film of B2 LiTl(100) on trigonal La₂O₂S(0001) by ML-r2SCAN+rVV10 (remark: this method failed a lab check) => work per unit area to separate the interface into two free surfaces 0.78 J/m^2
LaNiGe (Pnma), neutral Ni vacancy, Ni-rich regime by ML-DFT-r2SCAN => ΔE_f 0.72 eV
Tb₃Cu₃Sb₄ (I-43d) by ML-HSE06+D3 (remark: 4f levels left out) => predicted electronic band gap 0.61 eV
Ti₅Sn₃/GaN(000-1) by ML-DFT-r2SCAN => interface energy per unit area -0.13 J/m^2
Rb₂MgAl₉N₇O₅ (P-1) by ML-r2SCAN+rVV10 => elastic shear modulus 64 GPa
Hg₅Te₆ (P-3m1) by ML-r2SCAN+rVV10 (remark: without LO-TO splitting) => highest optical phonon frequency at Γ 158 cm-1
Hg₂Cd₅Zn₂S₃Se₆ (P1) by ML-r2SCAN+rVV10 => predicted electronic band gap 0.93 eV
Sr₃CoSb₂O₉ (P-3m1) by ML-r2SCAN+U (remark: without LO-TO splitting) => highest optical phonon frequency at Γ 781 cm-1
Sr₂Al₇ (R-3m), (11-29) surface by ML-DFT (LDA) => surface energy σ 0.94 J/m^2
non-crystalline Si₀.₆₄Al₀.₁₇Ta₀.₁₁Pb₀.₀₈OxNy (N/(N+O) = 0.58) by ML-r2SCAN+rVV10 (remark: a learned potential made the glass) => Young's modulus (Y) 154 GPa
Cs₂K₆Sr₃Zn₆H₃₀ (I-4) by ML-DFT-r2SCAN (remark: without LO-TO splitting) => highest optical phonon frequency at Γ 1897 cm-1
non-crystalline Al₀.₆₅Zr₀.₃₅O₁.₆₇₅ by ML-r2SCAN with HSE06's shift (remark: a learned potential made the glass; this method failed a lab check) => predicted Tauc optical gap 5.47 eV
Ta3Mo on amorphous ZrO2 by ML-DFT-r2SCAN (remark: a learned potential made the glass; this method failed a lab check) => effective work function 3.96 eV
non-crystalline Ti₀.₄₁Si₀.₄La₀.₁₉OxNy (N/(N+O) = 0.18) by an ML model of a learned potential => density ρ 4.10 g/cc
BiMgCdInO₆ (R3), N-on-O substitution by ML-DD-RSH-CAM (remark: further charges may be stable) => E(0/-1) - E_VBM 2.87 eV
In6WO12 (R-3) by ML-DFT-HSE06 => optical dielectric constant 4.47